Estimated by a model fitted to DFT

ML-estimated r2SCAN+rVV10 gives Al3Sc(111) on WO2(100) (remark: this method has passed no lab check, and failed one on pairs that react) a separation work of 2.19 J/m².

ML-estimated r2SCAN+rVV10 gives Au(001) on C54-type TiSi2(111) (remark: this method has passed no lab check, and failed one on pairs that react) a separation work of 2.29 J/m².